Rough figures, taken from calculations and perturbed at random.

The approximate HSE06 + SOC value of the electron barrier from InP into In0.6875Al0.3125As0.875P0.125 for InP/In0.6875Al0.3125As0.875P0.125 grown on InP(001) is -0.04 eV.
For In0.75Ga0.25As/Al0.375Ga0.625As0.5625Sb0.4375 grown on In0.75Ga0.25As(001), the approximate HSE06 + SOC electron barrier from In0.75Ga0.25As into Al0.375Ga0.625As0.5625Sb0.4375 is 0.97 eV.
For InSb/Cd0.125Mg0.875Te grown on InSb(110) (remark: this method failed a lab check: barrier for electrons), the electron barrier from InSb into Cd0.125Mg0.875Te expected from approximate HSE06 + SOC is 1.0 eV.
Estimated electron barrier from MgSe into CdS for MgSe/CdS grown on CdS(110) (approximate HSE06 + SOC): about -1.13 eV.
The value we adopt for the approximate HSE06 + SOC electron barrier from Zn0.375Cd0.625Se into MgSe of Zn0.375Cd0.625Se/MgSe grown on InP(001) is 0.68 eV.
For reference, the approximate HSE06 + SOC electron barrier from In0.125Al0.5Ga0.375As0.25Sb0.75 into In0.375Al0.5Ga0.125As0.5Sb0.5 for In0.125Al0.5Ga0.375As0.25Sb0.75/In0.375Al0.5Ga0.125As0.5Sb0.5 grown on InAs(001) is about -0.4 eV.
The approximate dielectric-dependent hybrid + SOC functional places the electron barrier from β-Al0.5In0.5GaO3 into β-Al1.5In0.5O3 for β-Al0.5In0.5GaO3/β-Al1.5In0.5O3 grown on β-Al1.25In0.5Ga0.25O3(001) at 0.92 eV.
Next is AlSb/Al0.1875Ga0.8125Sb grown on GaSb(001), where approximate HSE06 + SOC puts the electron barrier from AlSb into Al0.1875Ga0.8125Sb at -0.52 eV.
Approximate HSE06 + SOC puts the electron barrier from InP into In0.75Ga0.25P for InP/In0.75Ga0.25P grown on InP(001) at -0.06 eV.
Evaluating the electron barrier from AlAs0.75Sb0.25 into AlAs for AlAs0.75Sb0.25/AlAs grown on GaAs0.8125P0.1875(001) with approximate HSE06 + SOC gives 0.3 eV.
Question: For β-AlIn0.25Ga0.75O3/β-Ga2O3 grown on β-Al0.25Ga1.75O3(−201), what is the electron barrier from β-AlIn0.25Ga0.75O3 into β-Ga2O3 in approximate dielectric-dependent hybrid + SOC? Answer: about -0.42 eV.
With exchange and correlation described by approximate HSE06 + SOC, the electron barrier from Zn0.5Cd0.5S into ZnSe for Zn0.5Cd0.5S/ZnSe on GaAs(001) is 0.37 eV.
The approximate HSE06 + SOC result for the electron barrier from Cd0.4375Mg0.5625Se0.25Te0.75 into Hg0.25Cd0.75Se0.25Te0.75 of Cd0.4375Mg0.5625Se0.25Te0.75/Hg0.25Cd0.75Se0.25Te0.75 grown on MgTe(001) is -0.69 eV.
For reference, the approximate HSE06 + SOC electron barrier from Al0.375Ga0.625N into In0.1875Al0.8125N for Al0.375Ga0.625N/In0.1875Al0.8125N grown on In0.1875Al0.8125N(0001) is -0.07 eV.
The approximate dielectric-dependent hybrid + SOC result for the electron barrier from Ca0.5Pb0.5HfO3 into Sr0.5Pb0.5SnO3 of Ca0.5Pb0.5HfO3/Sr0.5Pb0.5SnO3 grown on Ca0.5Pb0.5HfO3(001) (remark: this method failed a lab check: barrier for electrons) is about -1.76 eV.
In approximate HSE06 + SOC, the electron barrier from In0.3125Ga0.6875As0.625P0.375 into GaAs0.875P0.125 associated with In0.3125Ga0.6875As0.625P0.375/GaAs0.875P0.125 grown on GaAs(110) is about 0.00 eV.
Property: electron barrier from β-Al0.25Ga1.75O3 into β-Al0.75In0.25GaO3; system: β-Al0.25Ga1.75O3/β-Al0.75In0.25GaO3 grown on β-Ga2O3(001); approximate dielectric-dependent hybrid + SOC value: about 0.23 eV.
